Surrogate-model predictions

Q: What does ML-predicted r²SCAN+rVV10 give for Pt6Si5(001) on a NdCd(111) substrate?
A: The interfacial work of separation is 3.07 J/m².

Q: What does ML-predicted r²SCAN+rVV10 give for LaMg2(111) on a K3Bi(10-10) substrate (remark: this method failed a lab check: work of separation)?
A: The interfacial work of separation is 0.71 J/m².

Q: What does ML-predicted r²SCAN+rVV10 give for Zr2Ni(101) on a TiTe2(0001) substrate?
A: The interfacial work of separation is 1.86 J/m².

Q: What does ML-predicted r²SCAN+rVV10 give for Fm-3m Co2FeGa(100) on Pnma SrZrO3(101) (remark: this method failed a lab check: work of separation)?
A: The interfacial work of separation is 2.23 J/m².

Task: estimate the ML-predicted r²SCAN+rVV10 result for Immm Ti3B4(001) on Pm-3m TiRu(100).
Answer: interfacial work of separation 4.46 J/m²

Task: estimate the ML-predicted r²SCAN+rVV10 result for Ti2AlC(0001) on an YPt2(111) substrate.
Answer: interfacial work of separation 4.86 J/m²

Task: estimate the ML-predicted r²SCAN+rVV10 result for MgAg(100) on a Li2Te(111) substrate (remark: this method failed a lab check: work of separation).
Answer: interfacial work of separation 0.61 J/m²

Task: estimate the ML-predicted r²SCAN+rVV10 result for P4/nmm Ta2Se(001) on I4/mmm TaNi2(112).
Answer: interfacial work of separation 1.48 J/m²

Task: estimate the ML-predicted r²SCAN+rVV10 result for Co2FeAl(100) on a Sr2TiO4(001) substrate (remark: this method failed a lab check: work of separation).
Answer: interfacial work of separation 0.81 J/m²

Q: What does ML-predicted r²SCAN+rVV10 give for Pm-3m HoMg(100) on Pm-3m TaIr3(110)?
A: The interfacial work of separation is 4.69 J/m².

Q: What does ML-predicted r²SCAN+rVV10 give for TaTe4(110) on a Cu(100) substrate?
A: The interfacial work of separation is 1.39 J/m².

Q: What does ML-predicted r²SCAN+rVV10 give for Ca3VN3(001) on a RuP2(010) substrate?
A: The interfacial work of separation is 1.85 J/m².

Task: estimate the ML-predicted r²SCAN+rVV10 result for Os(10-10) on a Ta2B(211) substrate.
Answer: interfacial work of separation 6.19 J/m²

Q: What does ML-predicted r²SCAN+rVV10 give for Gd2BiO2(001) on a NiSi2(110) substrate?
A: The interfacial work of separation is 2.34 J/m².

Q: What does ML-predicted r²SCAN+rVV10 give for Pt(001) deposited on ZrSi(111) (FeB structure) (remark: this method has passed no lab check, and failed one on pairs that react)?
A: The interfacial work of separation is 5.13 J/m².

Task: estimate the ML-predicted r²SCAN+rVV10 result for TaC(100) on a VB(001) substrate.
Answer: interfacial work of separation 3.55 J/m²

Task: estimate the ML-predicted r²SCAN+rVV10 result for Ir(100) on a NbGa3(101) substrate.
Answer: interfacial work of separation 4.7 J/m²

Task: estimate the ML-predicted r²SCAN+rVV10 result for Fd-3m YIr2(110) on R-3m NaHF2(11-20) (remark: this method failed a lab check: work of separation).
Answer: interfacial work of separation 1.11 J/m²

Task: estimate the ML-predicted r²SCAN+rVV10 result for VTc(111) on an Y5Si3(0001) substrate.
Answer: interfacial work of separation 3.73 J/m²

Q: What does ML-predicted r²SCAN+rVV10 give for PdGe(011) on a TaVO5(100) substrate (remark: this method failed a lab check: work of separation)?
A: The interfacial work of separation is 0.58 J/m².

Q: What does ML-predicted r²SCAN+rVV10 give for Bi2Ru2O7(111) on an As(0001) substrate?
A: The interfacial work of separation is 1.05 J/m².

Q: What does ML-predicted r²SCAN+rVV10 give for YGe(010) on an InTaO4(110) substrate (remark: this method failed a lab check: work of separation)?
A: The interfacial work of separation is 2.47 J/m².

Task: estimate the ML-predicted r²SCAN+rVV10 result for AlB2-type YSi2(11-20) on a Ga2Te5(100) substrate (remark: this method failed a lab check: work of separation).
Answer: interfacial work of separation 0.51 J/m²

Q: What does ML-predicted r²SCAN+rVV10 give for Fm-3m Au(111) on P213 PtAl(110)?
A: The interfacial work of separation is 2.57 J/m².

Q: What does ML-predicted r²SCAN+rVV10 give for Y(0001) deposited on B-terminated Ta2B(001) (CuAl2 structure) (remark: this method has passed no lab check, and failed one on pairs that react)?
A: The interfacial work of separation is 3.49 J/m².

Task: estimate the ML-predicted r²SCAN+rVV10 result for Cr3C2(101) on a CrSb(10-10) substrate.
Answer: interfacial work of separation 2.6 J/m²

Q: What does ML-predicted r²SCAN+rVV10 give for SrBiO3(011) on a MgMoN2(10-10) substrate?
A: The interfacial work of separation is 2.15 J/m².

Task: estimate the ML-predicted r²SCAN+rVV10 result for Ir(001) deposited on Ti-terminated Ti2SC(0001) (211 MAX structure) (remark: this method has passed no lab check, and failed one on pairs that react).
Answer: interfacial work of separation 6.68 J/m²

Q: What does ML-predicted r²SCAN+rVV10 give for TiSi2(010) (Cmcm) on a MnPd(110) substrate?
A: The interfacial work of separation is 3.32 J/m².

Q: What does ML-predicted r²SCAN+rVV10 give for Mn2Au(103) on a Li(100) substrate?
A: The interfacial work of separation is 1.84 J/m².

Task: estimate the ML-predicted r²SCAN+rVV10 result for LaMg(110) on a Ta2GaC(0001) substrate.
Answer: interfacial work of separation 3.07 J/m²

Task: estimate the ML-predicted r²SCAN+rVV10 result for LaRu2(100) on a La3TaO7(100) substrate (remark: this method failed a lab check: work of separation).
Answer: interfacial work of separation 2.34 J/m²